Rough figures, taken from calculations and perturbed at random

{"formula": "monoclinic ZrO2", "case": "carbon atom occupying an oxygen site next to a germanium atom occupying a zirconium site", "xc": "approximate HSE06", "remark": "some electrons of C_O–Ge_Zr(-4) may be the host's own", "(-2/-4) level measured from the valence band maximum [eV]": 5.03}